Estimated by a model fitted to DFT

surrogate HSE06 predicts that the 1NN complex of a single C atom replacing N with one W atom in place of a host Al atom in wurtzite AlN in P63mc has a complex binding energy for total charge -1 of 0.58 eV.

surrogate HSE06 gives a N_i interstitial beside Be at a Si site in 4H-SiC a binding energy (positive if they attract) (Be_Si(-1) + N_i(+1) → Be_Si–N_i(0)) of 2.85 eV.

estimated HSE06 predicts that Be on the Ti site next to La substituting for Sr in tetragonal SrTiO3 has a Fermi-level-dependent binding energy at the conduction band's bottom of 0.03 eV.

ML-estimated HSE06 gives a complex of substitutional Cu on the In sublattice and a Cu_In substitution in cubic In2O3 a binding energy of the pair in charge state -2 of 0.46 eV.

ML-predicted r2SCAN predicts that Ru_int^+1 in zinc-blende CdTe has a hopping barrier for long-range diffusion of 0.74 eV.

ML-predicted HSE06 gives the C_O-Se_O complex in rutile SnO2 a complex binding energy, C_O(+4) + Se_O(0) → C_O–Se_O(+4) of 0.75 eV.

surrogate HSE06 gives Nb occupying one Al site and Y on the Al sublattice on neighbouring sites in α-Al2O3 (remark: shallow levels aren't counted) a ε(-1/-2) referenced to the valence band edge of 7.52 eV.

estimated HSE06 gives Re on the Zn sublattice and Sn substituting for Zn on neighbouring sites in wurtzite ZnO in P63mc a reaction energy gain for Re_Zn(+1) + Sn_Zn(+2) → Re_Zn–Sn_Zn(+3) of -0.82 eV.

ML-estimated HSE06 predicts that the 1NN complex of the Ni_i defect with a vacant In site in In0.5Ga0.5As, with In and Ga in alternate (001) planes (the real alloy is mostly random) has a binding energy (positive if they attract) (between neutral defects) of 1.74 eV.

estimated HSE06 gives a V_Ga vacancy next to a Na atom at an interstitial site in InGaZnO4 in P2/m (an ordered alloy) (remark: shallow levels aren't counted) a transition level above valence band (-1/-2) of 1.09 eV.

estimated HSE06 gives a Co_i interstitial next to an extra, interstitial copper atom in β-Ga2O3 a binding energy of the pair in charge state +4 of -1.09 eV.

ML-HSE06 predicts that a complex of Mg in place of one Si atom and a F_i interstitial in silicon (remark: shallow levels aren't counted) has a ε(0/-1) above the valence band maximum of 0.53 eV.

ML-predicted HSE06 gives interstitial O next to Mn occupying one Ga site in wurtzite GaN in P63mc a pair binding energy (Mn_Ga(-1) + O_i(0) → Mn_Ga–O_i(-1)) of 0.44 eV.

ML-HSE06 predicts that the W_Zr substitutional defect next to Nb substituting for Zr in monoclinic ZrO2 has a complex binding energy with E_F at the host's own trapped hole's level of -0.14 eV.

ML-estimated HSE06 gives interstitial N and a single Na atom replacing Ca on neighbouring sites in CaF2 in Fm-3m a binding energy (positive if they attract) (Na_Ca(0) + N_i(+2) → Na_Ca–N_i(+2)) of 1.65 eV.

surrogate HSE06 gives Re on Hf's site next to S on O's site in monoclinic HfO2 in P21/c a pair binding energy at total charge +8 of -2.36 eV.